IrCdTlH6 in P312
functional: ML-r2SCAN shifted to the HSE06 gap + spin-orbit coupling
long-wavelength refractive-index anisotropy: 0.07

orthorhombic AgHo₂KO₄ in Imma
functional: ML-r2SCAN shifted to the HSE06 gap
long-wavelength refractive-index anisotropy: 0.05

monoclinic NaErPO₄F in C2/m
functional: ML-r2SCAN shifted to the HSE06 gap
long-wavelength refractive-index anisotropy: 0.023

tetragonal AgBaSeF in P4/nmm
functional: ML-r2SCAN shifted to the HSE06 gap
long-wavelength refractive-index anisotropy: 0.07

monoclinic Fe₄CaSrCsBr₁₆ in C2/m
functional: ML-r2SCAN+U+rVV10 shifted to the HSE06 gap
long-wavelength refractive-index anisotropy: 0.06

orthorhombic SrOCsI in Pnma
functional: ML-r2SCAN shifted to the HSE06 gap
long-wavelength refractive-index anisotropy: 0.021

RbAsP2O8 in P-3
functional: ML-r2SCAN shifted to the HSE06 gap
long-wavelength refractive-index anisotropy: 0.04

trigonal CdH₂ in P3₁21
functional: ML-r2SCAN shifted to the HSE06 gap
long-wavelength refractive-index anisotropy: 0.07

Rb2YGe2BiCl12 in P-1
functional: ML-r2SCAN+rVV10 shifted to the HSE06 gap
long-wavelength refractive-index anisotropy: 0.05

monoclinic HfInSbS₅ in P2₁
functional: ML-r2SCAN+rVV10 shifted to the HSE06 gap
long-wavelength refractive-index anisotropy: 0.3

K2PtTeO6 in P-31c
functional: ML-r2SCAN shifted to the HSE06 gap
long-wavelength refractive-index anisotropy: 0.22

tetragonal HoCd₂KF₈ in I-4m2
functional: ML-r2SCAN shifted to the HSE06 gap
long-wavelength refractive-index anisotropy: 0.003

orthorhombic RbLiAl₂O₉As₂ in Pnma
functional: ML-r2SCAN shifted to the HSE06 gap
long-wavelength refractive-index anisotropy: 0.018

triclinic C₁₇H₁₇BrO₃ in P-1
functional: ML-r2SCAN+rVV10 shifted to the HSE06 gap
long-wavelength refractive-index anisotropy: 0.27

C4H4NaAs3O5 in P21/c
functional: ML-r2SCAN+rVV10 shifted to the HSE06 gap
long-wavelength refractive-index anisotropy: 0.13

monoclinic SiGeSe₃ in C2/m
functional: ML-r2SCAN+rVV10 shifted to the HSE06 gap
long-wavelength refractive-index anisotropy: 0.23

triclinic VTiMg₂O₆ in P1
functional: ML-r2SCAN+U shifted to the HSE06 gap
long-wavelength refractive-index anisotropy: 0.11

orthorhombic GaTlKHO₄ in Pnnm
functional: ML-r2SCAN shifted to the HSE06 gap
long-wavelength refractive-index anisotropy: 0.06

trigonal TiGaAcO₆ in P312
functional: ML-r2SCAN shifted to the HSE06 gap
long-wavelength refractive-index anisotropy: 0.20

monoclinic AlNbAs₂O₁₂Se in Cc
functional: ML-r2SCAN shifted to the HSE06 gap
long-wavelength refractive-index anisotropy: 0.04

tetragonal Au₅Rb₄Fr in P4/mmm
functional: ML-r2SCAN shifted to the HSE06 gap
long-wavelength refractive-index anisotropy: 0.011

monoclinic InCsFrSb₂ in P2₁
functional: ML-r2SCAN+rVV10 shifted to the HSE06 gap
long-wavelength refractive-index anisotropy: 0.5

orthorhombic VCrMgO₄ in Imma
functional: ML-r2SCAN shifted to the HSE06 gap
long-wavelength refractive-index anisotropy: 0.10

orthorhombic PdAgRbCl₆ in Cmce
functional: ML-r2SCAN+rVV10 shifted to the HSE06 gap
long-wavelength refractive-index anisotropy: 0.4

orthorhombic MgCuRbS₂ in Cmme
functional: ML-r2SCAN+rVV10 shifted to the HSE06 gap
long-wavelength refractive-index anisotropy: 0.06

triclinic C₁₅H₁₄F₂O₃S in P-1
functional: ML-r2SCAN+rVV10 shifted to the HSE06 gap
long-wavelength refractive-index anisotropy: 0.26

monoclinic CrMgSrF₇ in P2₁/c
functional: ML-r2SCAN+U shifted to the HSE06 gap
long-wavelength refractive-index anisotropy: 0.014

rhombohedral CdAg₃Rb₃Cl₈ in R-3m
functional: ML-r2SCAN shifted to the HSE06 gap
long-wavelength refractive-index anisotropy: 0.013

Ba5SbTe2Se3 in P-1
functional: ML-r2SCAN+rVV10 shifted to the HSE06 gap
long-wavelength refractive-index anisotropy: 0.06

trigonal SbSeAt in P3m1
functional: ML-r2SCAN shifted to the HSE06 gap + spin-orbit coupling
long-wavelength refractive-index anisotropy: 0.5

monoclinic LiPr₆O₁₃B₃F₂ in C2/c
functional: ML-r2SCAN shifted to the HSE06 gap
long-wavelength refractive-index anisotropy: 0.027

orthorhombic Bi₂Ra₆Te₃O₁₈ in Immm
functional: ML-r2SCAN shifted to the HSE06 gap
long-wavelength refractive-index anisotropy: 0.011